Machine-learning estimates, not calculations

estimated HSE06 gives Nb migration by the interstitial mechanism in ZnS (F-43m) (zinc-blende, charge +1) a migration barrier of 1.15 eV.